Estimates, from a fitted model

# ML-estimated band gap [eV]; ML-estimated bulk modulus K [GPa]; ML-estimated volume per atom [Å³]; ML-estimated total thermal conductivity [W/mK]
HBeB₃O₆: 7.78, 64, 8.98, 4.49
KAg₂SbSe₀.₂S₃.₈: 2.17, 30.4, 25.4, 0.442
In₃SiAg₃Se₈: 1.63, 37.7, 25.7, 0.51
CI₃.₉₂Fe₀.₀₈: 2.03, 9.2, 38.4, 1.12
Cu1.92Zn0.784Cd0.196Ge0.18Si0.85Se4 (Pmn21): 1.93, 73, 21.5, 1.42
Cs₂SiAs₂Se₆: 1.83, 14.5, 31.9, 0.54
Sn₀.₆Ge₀.₄S: 1.32, 38.4, 23.0, 0.93
GaAs₀.₉₉N₀.₀₁: 1.31, 74, 22.5, 22.2
GaHg₂AgTe₄ (I4̄, no. 82): 0.34, 40.2, 31.4, 0.95
Fe₂NaSe₃: 0.73, 22.9, 23.1, 2.56
ZnO₀.₉₅S₀.₀₅ (P6₃mc, no. 186): 3.18, 136, 12.36, 17.9
CuCNI₀.₀₄S₀.₈O₀.₂: 3.69, 30.4, 17.00, 1.69
BeSiAs₂: 1.70, 87, 18.75, 63
Zr₁.₁₃Sb₀.₈₇N₃.₀₃O₀.₁₂: 2.07, 138, 13.77, 6.1
LiMgP₀.₈₉V₀.₁₁O₄: 4.33, 94, 10.24, 3.70
Ga₀.₉₄In₀.₀₆Se: 2.02, 33.6, 24.6, 8.7
Li₄GeBa₃I₁₂: 3.24, 17.0, 37.2, 0.367
CrSb₂Se₆Tl: 0.71, 33.2, 25.8, 0.62
CsMg₀.₁₂W₁.₈₈O₆: 3.31, 81, 15.61, 1.85
Mn0.4Y1.6Si2O7: 3.77, 159, 12.31, 4.47
Hf₃K₄Te₁₄: 0.92, 24.9, 33.9, 0.89
Ag₁₁HfTe₃As₃S₉: 1.47, 34.2, 22.8, 0.211
SmCsTe₂: 2.24, 27.7, 40.1, 1.13
Bi₄Cr₆Se₁₅: 0.37, 50, 22.7, 1.17